These calculated values have been blurred a little, so none is exact.

The approximate r²SCAN with HSE06 band edges E_c − E_F at the interface for ScIr2 on top of ZnO(0001) (remark: this method failed its lab check) is -0.48 eV.
Q: What is the approximate HSE06 hybrid DFT complex binding energy (neutral pair from neutral constituents, isolated defects minus complex) for a defect pair of a germanium substitutional on aluminum and a vacant aluminum site in alpha-aluminium oxide (remark: Ge_Al–v_Al can rearrange into a lower defect; v_Al can rearrange into a lower defect)? A: 5.64 eV.
Q: What is the approximate r2SCAN meta-GGA impurity energy at the interface relative to the Si interior for an interstitial Br atom at the Si0.75Ge0.25-on-Si(001) interface (0.84 × 10¹⁴ atoms per square centimeter) (remark: the alloy is an ordered stand-in)? A: 0.0 eV.
Evaluating the energy barrier for migration along [0 0 1] for migration of the zinc interstitial in Si3N4 (trisilicon tetranitride) (#176, β-phase, net charge 0) with approximate r2SCAN meta-GGA gives about 0.54 eV.
As for ZnO(0001)A covered by Al4C3(0001), the CBO (Al4C3 relative to ZnO) with approximate r²SCAN+rVV10 with HSE06 band edges comes out at 1.39 eV.
Modelling TiCo2 on top of 4H-SiC(000-1) (remark: this method failed its lab check) with approximate r²SCAN with HSE06 band edges, one finds that the E_F − E_v at the interface is 1.94 eV.
Here the ideal work of separation (W_sep) for V3Sn(110) grown on TaO2(100) is given by approximate r²SCAN+rVV10 as about 3.2 J m-2.
Method: approximate HSE06 hybrid DFT; property: energy barrier for migration along [0 0 1]; structure: Mg migration by the interstitial mechanism in TiO2 (P42/mnm, rutile, charge +2); value: about 0.22 eV.
Our approximate HSE06 hybrid DFT estimate of the (0/-) acceptor level above the valence band for a defect pair of a vacant tungsten site and a vacant tungsten site in tungstenite (tungsten(IV) sulfide) (#194) (remark: the host may rearrange around v_W–v_W(-1)) is about 0.76 eV.
